Machine-learning estimates, not calculations

{"compound": "rutile GeO2", "system": "Li atom at an interstitial site beside a Ge vacancy", "method": "estimated HSE06", "binding energy (attraction positive) for v_Ge(-1) + Li_i(+1) → v_Ge–Li_i(0) [eV]": 2.15}
{"compound": "diamond cubic Si", "system": "Cr_i-F_i pair", "method": "ML-HSE06", "binding energy (positive if they attract) (between neutral defects) [eV]": 1.73}
{"compound": "wurtzite AlN", "space_group": "P63mc", "system": "As_N-Mg_Al complex", "method": "ML-estimated HSE06", "binding energy (positive if they attract) (As_N(+1) + Mg_Al(0) → As_N–Mg_Al(+1)) [eV]": 1.61}
{"compound": "HfZrO4", "space_group": "Pc", "system": "complex of gallium in place of one zirconium atom and interstitial copper, an ordered alloy", "method": "ML-HSE06", "binding energy of the -2 complex [eV]": 0.54}